# Estimates from a network trained on simulations

formula, symmetry, method, remark, result
ZrSiSe/monolayer PtTe₂ contact, -, ML-r²SCAN+rVV10, -, unrelaxed interfacial cleavage energy 0.32 J/m²
Ca₃Lu₂O₁₆Sn₅, F222, ML-DFT-r2SCAN, without LO-TO splitting, maximum zone-center phonon frequency (no LO-TO splitting) 713 1/cm